Machine-learning estimates for real and hypothetical materials:

CsBa3Ce2InS11 (space group F-43m) was studied in ML-r²SCAN, where its second-order elastic constant C44 equals 20 GPa. Ag3NdS3 (space group No. 63) was studied in ML-r²SCAN, where its second-order elastic constant C44 equals 15 GPa. Within ML-r2SCAN+U, Rb2NiAlF7 (space group No. 74) is found to have a second-order elastic constant C44 of 33 GPa. Within ML-r²SCAN, Cu8Ge (space group I4/mmm) is found to have a second-order elastic constant C44 of 82 GPa. K2Be3C4I6N6 (space group No. 160) was studied in ML-r2SCAN+rVV10, where its second-order elastic constant C44 equals 5 GPa. Within ML-r2SCAN+rVV10, Ba3Sn2Te2SeS7 (space group No. 1) is found to have a second-order elastic constant C44 of 15 GPa. LaTaSn (space group No. 129) was studied in ML-r²SCAN, where its second-order elastic constant C44 equals 41 GPa. ScGaNi4 (space group No. 216) was studied in ML-r²SCAN, where its second-order elastic constant C44 equals 81 GPa.